Estimates, from a fitted model

Table. ML-estimated Knoop hardness [GPa].
Mn15Li = 5.4
CoBiTe = 4.35
Rb3P = 0.62
AuO = 3.04
YRh3B0.51C0.49 = 6.4
LaNi4.5Fe0.5 = 4.93
Ni0.58Co1.42B = 11.9
InEr5B2 = 3.36